Machine-learning estimates, not calculations

AlGaAs2(100) (P-4m2) [zincblende (110)]/CaHBr(001) (P4/nmm) stack / surrogate r²SCAN+rVV10 / separation work: 0.22 J/m2
AuZn(100) (Pm-3m)/MgPd(111) (Pm-3m) stack / surrogate r²SCAN+rVV10 / separation work: 2.96 J/m2
Rh(111) (Fm-3m)/BaAgSb(10-10) (P63/mmc) stack / surrogate r²SCAN+rVV10 (remark: this method failed a lab check: work of separation) / separation work: 1.69 J/m2
TaC(100) (Fm-3m)/WB(001) (I41/amd) stack / surrogate r²SCAN+rVV10 / separation work: 3.82 J/m2
Ta3B2(100) (P4/mbm)/SnTe(100) (Fm-3m) stack / surrogate r²SCAN+rVV10 (remark: this method failed a lab check: work of separation) / separation work: 2.92 J/m2
HoRh(110) (Pm-3m)/Ni2B(101) (I4/mcm) stack / surrogate r²SCAN+rVV10 / separation work: 3.7 J/m2
Ga(010) on WO3(010) (monoclinic tungsten trioxide structure) / surrogate r²SCAN+rVV10 (remark: this method failed a lab check: a work of adhesion's change between two substrates) / ideal work of separation (W_sep): 0.73 J/m2
LaMg(110) (Pm-3m)/Ho(10-10) (P63/mmc) stack / surrogate r²SCAN+rVV10 / separation work: 1.85 J/m2
SrNbO3(100) (Pnma)/SiS2(010) (Ibam) stack / surrogate r²SCAN+rVV10 (remark: this method failed a lab check: work of separation) / separation work: 0.89 J/m2
I4/m Ti4O5(101) on Fm-3m NaCl(110) / surrogate r²SCAN+rVV10 (remark: this method failed a lab check: work of separation) / separation work: 0.87 J/m2
P21/m HfSe3(10-1) on Fd-3m C(110) / surrogate r²SCAN+rVV10 / separation work: 1.63 J/m2
CuZn(110) on BaO-ended BaTiO3(001) (cubic perovskite structure) / surrogate r²SCAN+rVV10 (remark: this method failed a lab check: a work of adhesion's change between two substrates) / ideal work of separation (W_sep): 0.67 J/m2
P4/mmm MnIr(101) on Fm-3m Th(100) / surrogate r²SCAN+rVV10 / separation work: 3.29 J/m2
CeO2(110) (Fm-3m)/K2Pt(110) (Fm-3m) stack / surrogate r²SCAN+rVV10 / separation work: 1.22 J/m2
SrO(110) (rock salt structure) with an Ag(001) overlayer / surrogate r²SCAN+rVV10 (remark: this method failed a lab check: a work of adhesion's change between two substrates) / ideal work of separation (W_sep): 0.99 J/m2
P63/mmc PdTe(10-11) on Pnma MoGe2(001) / surrogate r²SCAN+rVV10 / separation work: 2.17 J/m2